Learned estimates of DFT results for real and hypothetical materials (not calculations)

Formula  Symmetry  Case  Theory  Remark  Result
Li4Ba3Cu2Ge2SiS12  C2, monoclinic  Cl_{S}  an ML model of the study of a defect (r2SCAN, against HSE06's band edges)  further charges may be stable  ΔH_f of the defect at E_F = E_VBM + E_g/2 in its most favorable growth limit 1.31 eV
HfSi/diamond(001) stack  -  -  ML-r2SCAN with HSE06 band edges  this method failed a lab check  n-type SBH 3.96 eV